Predictions of a model fitted to DFT for real and hypothetical materials (not simulated directly):

Crystal	Symmetry	Functional	Remark	Result
tetragonal CuAlPdGeN4	No. 111	ML-DFT-r2SCAN	-	formation energy -0.18 eV per atom
zinc selenide (110)/titanium disilicide interface	-	ML-DFT-r2SCAN	-	interface energy 0.98 J/m²
Rb2Mn3Br8	R-3m	ML-r²SCAN+U and HSE06	-	electronic permittivity 2.97
zirconium(0001)/zinc tungstate (010) (wolframite structure)	-	ML-r²SCAN+rVV10 with HSE06 band edges	-	electron barrier 0.47 eV
bcc chromium(110) deposited on fcc copper(111)	-	ML-r²SCAN+rVV10	this method failed a lab check	work of separation 4.04 J/m²
cubic CuSr7Ti8O24	No. 221	ML-r²SCANh	without LO-TO splitting	highest zone-center phonon 835 cm⁻¹
a-Se40Te34Mg26	-	ML-r²SCAN with HSE06's shift	a learned potential made the glass; this method failed a lab check	estimated Tauc gap 1.24 eV
amorphous Fe49Zn39Ge6Mo6 alloy	-	ML-DFT-r2SCAN	a learned potential made the glass; the modulus is about 15% above a fully relaxed glass's	Young's modulus 108 GPa